Estimates, from a fitted model

For each compound: ML-estimated melting point [K]; ML-estimated total thermal conductivity [W/(m K)]
Cr0.92Mn0.08PtGe: 1299, 2.97
Sc0.37Al0.63N: 2312, 11.9
Ru8Sb9Tb26: 1534, 1.26
Ba6F28Hf3Zr: 1155, 1.55
Cl6Cs3Gd: 1044, 0.78
Cu2O7Sr5: 2017, 3.33
O2S6Sn2: 713, 1.96
Na6Se2O7: 982, 2.16
Er2I24Rb6Te3: 745, 0.308
CeKSiTe4: 1117, 0.75
KRhCl4: 686, 1.43
Zr0.95Y0.05O1.926: 2574, 4.67
RuMn2 [P63/mmc]: 1659, 16.4
Al2CaGe2O8: 1789, 2.95
CaF3: 873, 2.83
MoNiS4: 1139, 5.0
SbSe3Tl3: 624, 0.318
AuBr4Tl: 516, 0.430
GeMnSb: 902, 6.9
cubic Rh2Ta [Fd-3m]: 2081, 10.0
Au5Y3: 1759, 31.3
Cr3Pb2Se2: 1155, 2.04
B2P: 2037, 84
La2Sr3: 1010, 4.21
Lu2IrO5: 2112, 4.23
CeO: 2909, 15.5
FO: 105, 2.27
Zn0.2Hg0.8S: 1148, 0.89
TePF5: 412, 1.25
CrLiO6P2: 1383, 4.45
Be6La: 1906, 37.0
hexagonal Cl2H12Hg7 [P-6]: 365, 1.05